Neural-network predictions for materials that may not exist (not calculations)

Crystal  Space group  Theory  Remark  Result
potassium gold titanium telluride (K2Au2TiTe4)  P4_2/mcm  ML-DFT-HSE06  -  estimated VBM–CBM gap 1.29 eV
amorphous As34Sb19Se47  -  ML-DFT-r2SCAN  a learned potential made the glass  zero-frequency dielectric constant 17.7